# Properties predicted by machine learning for materials that may not exist (not simulated directly)

Within ML-DFT (r2SCAN), Zr2Rh/BAs(110) is found to have an interfacial energy per unit area (γ_int) of -0.16 J/m^2.

Within ML-DFT (r2SCAN), ScNiGa2 on BP(110) is found to have an interfacial energy per unit area (γ_int) of 1.30 J/m^2.

Nb on InP(110) was studied in ML-DFT (r2SCAN), where its interfacial energy per unit area (γ_int) equals -0.68 J/m^2.

Within ML-DFT (r2SCAN), Ni2B/4H-SiC(0001) is found to have an interfacial energy per unit area (γ_int) of 1.71 J/m^2.

CaAg on SiGe(110) was studied in ML-DFT (r2SCAN), where its interfacial energy per unit area (γ_int) equals -0.12 J/m^2.

Within ML-DFT (r2SCAN), La5Si3/β-Ga2O3(100) is found to have an interfacial energy per unit area (γ_int) of -3.62 J/m^2.

Within ML-DFT (r2SCAN), PtIn2/6H-SiC(0001) is found to have an interfacial energy per unit area (γ_int) of 1.74 J/m^2.

Within ML-DFT (r2SCAN), TaS2/AlSb(001) is found to have an interfacial energy per unit area (γ_int) of -0.03 J/m^2.